{"formula": "ZnRh5Y2B2", "sg": "P4/mbm", "case": "(111)-oriented surface", "xc": "ML-r2SCAN", "γ_surf [J m-2]": 2.01}
{"formula": "PtPd2Co", "sg": "P4mm", "case": "(100)-oriented surface", "xc": "ML-r2SCAN", "γ_surf [J m-2]": 1.88}